Machine-learning estimates, not calculations

1. ordered Hf<sub>0.5</sub>Zr<sub>0.5</sub>O<sub>2</sub> (Pc), complex formed by a B substitutional on Hf and a Fe substitutional on Zr, ordered arrangement of the alloy atoms: estimated hybrid DFT (HSE06) (remark: shallow levels aren't counted) charge-state transition level (−1/−2) referenced to the VBM 1.54 eV
2. zinc-blende BAs, interstitial Hf diffusion, q = +4: ML-estimated DFT (r2SCAN) migration barrier 2.9 eV
3. GaN (P63mc), Cl migration by the vacancy mechanism, wurtzite, on N's site, paired with a vacancy of N, charge +1: ML-predicted DFT (r2SCAN) migration barrier 4.41 eV
4. monoclinic HfO2 (P21/c), Ba on Hf's site next to interstitial O: ML-estimated hybrid DFT (HSE06) complex binding energy ((Ba<sub>Hf</sub>-O<sub>i</sub>)′′ from Ba<sub>Hf</sub>′′ + O<sub>i</sub><sup>×</sup>, energy released on pairing) 0.97 eV
5. β-Ga<sub>2</sub>O<sub>3</sub>, complex formed by a C substitutional on O and a Fe substitutional on Ga: ML-predicted hybrid DFT (HSE06) complex binding energy (neutral defects, energy released on pairing) 0.02 eV
6. β-Si<sub>3</sub>N<sub>4</sub>, complex formed by a Sn substitutional on Si and the Si vacancy: surrogate hybrid DFT (HSE06) (remark: shallow levels aren't counted) charge-state transition level (−3/−4) referenced to the VBM 3.3 eV
7. c-Si, complex formed by a vacancy and a Ni interstitial defect: ML-hybrid DFT (HSE06) complex binding energy ((V<sub>Si</sub>-Ni<sub>i</sub>)′ from V<sub>Si</sub>′ + Ni<sub>i</sub><sup>×</sup>, energy released on pairing) 1.48 eV
8. monoclinic ZrO<sub>2</sub>, complex formed by a C substitutional on O and a vanadium interstitial defect: ML-hybrid DFT (HSE06) (remark: shallow levels aren't counted) charge-state transition level (+1/0) referenced to the VBM 3.17 eV
9. hexagonal BN, complex formed by B on the N site and a Na interstitial defect: ML-hybrid DFT (HSE06) (remark: shallow levels aren't counted) charge-state transition level (0/−1) referenced to the VBM 3.14 eV
10. wurtzite AlN (P6<sub>3</sub>mc), complex formed by a Mn substitutional on Al and a Sc substitutional on Al: estimated hybrid DFT (HSE06) complex binding energy ((Mn<sub>Al</sub>-Sc<sub>Al</sub>)<sup>×</sup> from Mn<sub>Al</sub><sup>×</sup> + Sc<sub>Al</sub><sup>×</sup>, energy released on pairing) 0.12 eV
11. 4H-SiC, diffusion of the Cd<sub>C</sub>-V<sub>C</sub> complex, q = -2: ML-DFT (r2SCAN) migration barrier 4.36 eV
12. bixbyite Y<sub>2</sub>O<sub>3</sub>, interstitial Cl diffusion, q = -1: ML-estimated hybrid DFT (HSE06) migration barrier 1.62 eV
13. bixbyite In<sub>2</sub>O<sub>3</sub>, complex formed by a Br substitutional on O and a W substitutional on In: estimated hybrid DFT (HSE06) complex binding energy ((Br<sub>O</sub>-W<sub>In</sub>)<sup>••</sup> from Br<sub>O</sub><sup>•</sup> + W<sub>In</sub><sup>•••</sup> + 2 e⁻, energy released on pairing) -0.6 eV
14. HfSiO<sub>4</sub> (I4<sub>1</sub>/amd), complex formed by a Ge substitutional on Hf and a K interstitial defect: ML-hybrid DFT (HSE06) (remark: shallow levels aren't counted) charge-state transition level (+2/+1) referenced to the VBM 0.05 eV
15. 2H-WSe<sub>2</sub>, complex formed by a Mo substitutional on W and a vanadium interstitial defect: ML-predicted hybrid DFT (HSE06) complex binding energy (neutral defects, energy released on pairing) 0.05 eV
16. orthorhombic Si<sub>2</sub>N<sub>2</sub>O, diffusion of the C<sub>N</sub>-V<sub>N</sub> complex, q = 0: ML-hybrid DFT (HSE06) migration barrier 4.76 eV